Values estimated by a neural network for materials that may not exist (not first-principles results)

| compound | symmetry | theory | result |
|---|---|---|---|
| Ba2(BO3)Br | P-3m1 | ML-r2SCAN | conduction-band effective mass 0.52 m0 |
| BiSbSiO6 | P6322 | ML-r2SCAN, quasi-harmonic to first order | αV/3 at 300 K (r2SCAN) 5.6 10⁻⁶/K |